At the ML-r²SCAN+U and HSE06 level, MnSb3(PO4)6 (P1) shows a refractive index of 1.668.
At the ML-HSE06, of the electrons alone, at long wavelengths level, indium iron oxide (InFeO₃) (P6₃/mmc) shows a refractive index of 2.17.
At the ML-r²SCAN+U and HSE06 level, MgNiGeO₄ (Imma) shows a refractive index of 1.89.
At the ML-hybrid DFT (HSE06) level, Mg2MnSi2O7 (P-421m) shows a refractive index of 1.607.